These calculated values have been blurred a little, so none is exact

At the approximate HSE06 level, In_{Si}-Au_{Si} in diamond cubic Si (remark: at or just beyond a band edge in HSE06) shows a transition level ε(+2/+1) measured from the VBM of 0.6 eV.